Estimates from a network trained on simulations (not simulated directly).

[ML-r²SCANh] In2AlN3 (Cmc2_1): static dielectric constant ε_0 = 10.4
[ML-r²SCAN and r²SCAN+rVV10] calcium phosphorofluoridate (CaPO3F) (P2_1/c): static dielectric constant ε_0 = 7.2
[ML-r²SCAN+U, with HSE06's ε∞] sodium nickel dioxide (NaNiO2) (Pna2_1): static dielectric constant ε_0 = 6.7
[ML-DFT (r2SCAN)] strontium orthogermanate (Sr2GeO4) (I4/mmm): static dielectric constant ε_0 = 15.6
[ML-r²SCAN0] KZn2F5 (Cmcm): static dielectric constant ε_0 = 7.9
[ML-DFT (r2SCAN)] TlIn3Cr2O8(OH)6 (R-3m): static dielectric constant ε_0 = 10.2
[ML-DFT (r2SCAN)] BaNb2O4 (Pbcn): static dielectric constant ε_0 = 13.3
[ML-DFT (r2SCAN)] In2AlAsP2 (I4mm): static dielectric constant ε_0 = 11.8
[ML-HSEsol] ZnIn2GeP4 (I-42m): static dielectric constant ε_0 = 11.9
[ML-DFT (r2SCAN)] Sr2Tm2Ge3O11 (P1): static dielectric constant ε_0 = 10.9
[ML-r²SCAN+U and PBEsol+U] PbSbO(PO4) (P-1): static dielectric constant ε_0 = 20.0
[ML-r²SCANh] Li5Al2Ga3Sn5Se20 (I-4): static dielectric constant ε_0 = 8.6
[ML-r²SCANh] GdHf3V3P2O9 (Cmcm): static dielectric constant ε_0 = 18.0
[ML-r²SCAN and r²SCAN+rVV10] SrP2S3O13 (P4/mmm): static dielectric constant ε_0 = 5.62
[ML-DFT (r2SCAN)] RbZn(CO3)(OH) (Pmn2_1): static dielectric constant ε_0 = 6.01
[ML-r²SCAN and r²SCAN+rVV10] As2P2S3O3 (C2221): static dielectric constant ε_0 = 6.33
[ML-r²SCANh] DyVPd2SO9 (P-1): static dielectric constant ε_0 = 11.3
[ML-DFT (r2SCAN)] Cs3Ba8Sr11Nb3O28 (P-1): static dielectric constant ε_0 = 24.8
[ML-DFT (r2SCAN)] Y4InN5 (P4/mmm): static dielectric constant ε_0 = 63.6
[ML-r²SCAN+U and HSE06] Cr2Sn2F13 (I-42d): static dielectric constant ε_0 = 5.91
[ML-r²SCAN0] Li2Ca7Cd3S7O32 (I41/a): static dielectric constant ε_0 = 9.7
[ML-PBEsol+U] Ba3Sr5MnTi7O24 (Cm): static dielectric constant ε_0 = 119
[ML-DFT (r2SCAN)] Hf9Pd2Sn5O32 (P2): static dielectric constant ε_0 = 16.8
[ML-r²SCAN and r²SCAN+rVV10] Cs3Ca2PaS6 (C2/m): static dielectric constant ε_0 = 10.5
[ML-r²SCAN+rVV10 and PBEsol+U] BiMnSe2Br (Pnma): static dielectric constant ε_0 = 28.9
[ML-DFT (r2SCAN)] La18InSn4VO36 (P3): static dielectric constant ε_0 = 22.5
[ML-DFT (r2SCAN)] Ba4Na3Li3Ca2O12 (P-1): static dielectric constant ε_0 = 14.8
[ML-DFT (r2SCAN)] Nd2Ti2O5S2 (I4/mmm): static dielectric constant ε_0 = 45.0
[ML-hybrid DFT (HSE06)] Ba3Nb2Cd4O13 (Pmc2_1): static dielectric constant ε_0 = 26.6
[ML-DFT (r2SCAN)] C15H11NO3S (P-1): static dielectric constant ε_0 = 4.04
[ML-DFT (r2SCAN)] CsY3F10 (Fm-3m): static dielectric constant ε_0 = 8.7
[ML-r²SCAN+U and HSE06] Th2CoTeO6 (Pm): static dielectric constant ε_0 = 19.8